ML estimates.

[ML-r2SCAN with HSE06 band edges] Cs2CO3 [Pnma], F on O's site (remark: further charges may be stable): E(1+/0) - E_VBM = 2.98 eV
[ML-DD-RSH-CAM] selenium [#152], substitutional fluorine (FSe) (remark: further charges may be stable): E(1+/0) - E_VBM = 0.35 eV
[ML-r2SCAN with HSE06 band edges] In1 Ir1 S3 [#141], indium-on-sulfur antisite defect (InS) (remark: further charges may be stable): E(1+/0) - E_VBM = 1.07 eV
[ML-DD-RSH-CAM] Sr2(O2)Br3 [C2/m], N on O's site (remark: further charges may be stable): E(1+/0) - E_VBM = 2.37 eV
[ML-DD-RSH-CAM] cubic zirconium oxysulfide, substitutional chlorine on the sulfur site (ClS) (remark: further charges may be stable): E(1+/0) - E_VBM = 3.75 eV
[ML-DFT-HSE06] copper indium diselenide [#122], substitutional fluorine on the selenium site (FSe) (remark: further charges may be stable): E(1+/0) - E_VBM = 0.80 eV
[ML-DFT-HSE06] LiFeO [I4/mmm], interstitial Li (remark: further charges may be stable): E(1+/0) - E_VBM = 1.85 eV
[ML-DFT-HSE06] Lu1 Pd2 Sb1 Ti2 [#122], lutetium monovacancy (VLu) (remark: further charges may be stable): E(1+/0) - E_VBM = 0.27 eV
[ML-DD-RSH-CAM] Ga3 N4 Sc1 [#8], nitrogen monovacancy (VN) (remark: further charges may be stable): E(1+/0) - E_VBM = 3.24 eV
[ML-r2SCAN with HSE06 band edges] Ge3 O12 Sc4 [#1], scandium monovacancy (VSc) (remark: further charges may be stable): E(1+/0) - E_VBM = 1.43 eV
[ML-DD-RSH-CAM] yttrium oxide [#206], interstitial oxygen (O_i) (remark: further charges may be stable): E(1+/0) - E_VBM = 1.69 eV
[ML-r2SCAN with HSE06 band edges] AgGaO2 [R-3m], Nd dopant on an Ag site (remark: further charges may be stable; 4f levels left out): E(1+/0) - E_VBM = 2.00 eV